Estimates, from a fitted model

# ML-estimated band gap [eV]
ScCuSe2 = 1.29
As0.6P0.4 = 0.21
BaCa(MoO₄)₂ = 4.43
In₀.₉₈Ga₀.₀₂As = 0.42
Lu₀.₀₈Yb₀.₉₂Mn₂Sb₂ = 0.34
AgInPtS₄ (Imma) = 1.27
Sc₀.₁Al₁.₉O₃ (R3̄c) = 8.16
CdS₀.₉₂F₀.₀₈ = 2.40